| compound | symmetry | case | theory | remark | result |
|---|---|---|---|---|---|
| Rb24HgCa7I40 | I-4m2 | - | ML-HSEsol | - | predicted band gap 3.2 eV |
| Sr3BiAlO6 | P21/c | - | ML-r2SCAN | - | shear modulus 49 GPa |
| PbVF6 | P-1 | - | ML-r2SCAN+U | - | mean electron mass 10 electron masses |
| (021)-oriented La3B3Cu surface | Cmcm | - | ML-RPBE | - | adsorption energy of N by RPBE -1.9 eV |
| P6/mmm La10Si8O3(10-10) on P6/mmm MgB2(0001) | - | - | ML-r2SCAN+rVV10 | this method failed a lab check | work of separation 3.6 J/m² |
| YPO4 (110)/K3Sb (10-10) heterojunction, coincidence cell 2 | - | - | ML-r2SCAN+rVV10 with HSE06 band edges | - | valence offset (film less substrate) -5.4 eV |
| amorphous Mg73Si16Sn11 oxide | - | - | ML-r2SCAN+rVV10 | a learned potential made the glass | Young's modulus 122 GPa |
| Mg32Si15Sb | Im-3m | - | ML-r2SCAN | - | energy of formation -0.1 eV per atom |
| CrZr7O16 | P1 | - | ML-r2SCAN, quasi-harmonic to first order | - | mean linear thermal expansion at 300 K by r2SCAN 7 10⁻⁶/K |
| CrFe2Rh | P4/mmm | - | ML-r2SCAN | - | plasma frequency 4.8 eV |
| amorphous 49.3La2O3–41.8SiO2–9MgO (mol%) | - | - | ML-r2SCAN | a learned potential made the glass | predicted gap with tail states 4.2 eV |
| PbI2 (0001) [4H polytype]/Ba5Nb4O15 (0001) heterojunction | - | - | ML-r2SCAN+rVV10 with HSE06 band edges | - | valence offset (film less substrate) -0.5 eV |
| amorphous Ge23Se36Te41 | - | - | ML-r2SCAN+rVV10 | a learned potential made the glass | Young's modulus 17 GPa |
| RbCuP2S6 | I4/mcm | - | ML-HSE06 | - | predicted band gap 2.6 eV |
| Pd3Sn (111)/NaMgAs (001) interface | - | - | ML-r2SCAN+rVV10 with HSE06 band edges | this method failed a lab check | electron barrier 0.8 eV |
| Ca3Tc12Ni3RhPb2 | Pmma | neutral V_Ni defect, Ni-rich | ML-r2SCAN | - | defect formation energy 1.9 eV |
| MgGa2O4 | Pnna | - | ML-r2SCAN, quasi-harmonic to first order | - | mean linear thermal expansion at 300 K by r2SCAN 8 10⁻⁶/K |
| Ir(001) on TiAl-ended Ti3AlN(001) (antiperovskite structure) | - | - | ML-r2SCAN+rVV10 | this method failed a lab check | work of separation 5.7 J/m² |
| CsAlWS4 | Cc | - | ML-r2SCAN+rVV10 | without LO-TO splitting | top optical phonon 510 cm⁻¹ |
| (110)-oriented SrMnFeP2 surface | I-4m2 | - | ML-r2SCAN | - | surface energy 1.0 J/m² |
| amorphous Si63Al37 oxide | - | - | ML-HSE06 | a learned potential made the glass | predicted gap with tail states 5.9 eV |
| (10-13)-oriented ZrNb2C3 surface | P-3m1 | - | ML-r2SCAN | - | work function 3.4 eV |
| amorphous Nb73La24P3 oxide | - | - | ML-r2SCAN+rVV10 | a learned potential made the glass | formation energy -3.1 eV/atom |
| K2O (111)/ZnGa2O4 (111) heterojunction | - | - | ML-r2SCAN+rVV10 with HSE06 band edges | - | valence offset (film less substrate) 1.1 eV |